1. GaSiTe in R-3m, no. 166, (0001) surface, from the bulk band edges: ML-DFT-HSE06 ionization potential 4.90 eV
2. ZnIrGa intermetallic in F-43m, no. 216: ML-DFT-r2SCAN (remark: without LO-TO splitting) ω_max(Γ) 205 1/cm
3. RhPb2–Ge (111) interface: ML-r2SCAN with HSE06 band edges (remark: this method failed a lab check) electron injection barrier 0.65 eV
4. ThCo4Ir in Cccm, (010) surface: ML-DFT-r2SCAN work function 3.77 eV
5. melt-quenched amorphous Si37Sb32Se31: ML-r2SCAN+rVV10 (remark: a learned potential made the glass) mass per unit volume 4.30 g/cm3
6. PbTiO3–PbHfO3 heterointerface grown on SrTiO3(001): an ML model of a dielectric-dependent hybrid+SOC (remark: this method failed a lab check) Ev(PbTiO3) - Ev(PbHfO3) 0.27 eV
7. gadolinium copper manganese sulfide Gd4Cu6MnS10 in P-1, no. 2: ML-DFT-r2SCAN mh 1.62 mₑ
8. MgMnNi2 intermetallic in P2/m, no. 10: ML-DFT-r2SCAN intraband plasma frequency 4.97 eV
9. SiNiS3 in P21/m, no. 11: ML-r2SCAN+rVV10 bulk modulus 32.7 GPa
10. Ba12Co6O23 in P-1: ML-r2SCAN+U me* 23.2 mₑ
11. cesium lutetium uranium sulfide CsLuUS5 in Pbam, no. 55: ML-DFT-HSE06 estimated band gap 2.03 eV
12. β-Al0.75In0.25GaO3/β-Al1.5Ga0.5O3 on β-Al0.75Ga1.25O3(−201): an ML model of a dielectric-dependent hybrid+SOC (remark: this method failed a lab check) Ev(β-Al0.75In0.25GaO3) - Ev(β-Al1.5Ga0.5O3) 0.52 eV